Task: estimate the ML-DFT (r2SCAN) result for the point defect V_{Pd}^0 in Ga2Pd in Pnnm, no. 58 (Pd-rich regime).
Answer: unrelaxed formation energy E_f 2.28 eV

Q: What does ML-DFT (r2SCAN) give for the point defect V_{Sc}^0 in Ge4Ir3Sc in P6_3/m, no. 176 (Sc-rich regime)?
A: The unrelaxed formation energy E_f is 3.66 eV.

Task: estimate the ML-DFT (r2SCAN) result for the point defect V_{Si}^0 in In2PdPt3Si4 in P-4m2, no. 115 (Si-rich regime).
Answer: unrelaxed formation energy E_f 1.20 eV

Q: What does ML-DFT (r2SCAN) give for the point defect V_{Ir}^0 in IrMn in Pmma, no. 51 (Ir-rich regime)?
A: The unrelaxed formation energy E_f is 2.49 eV.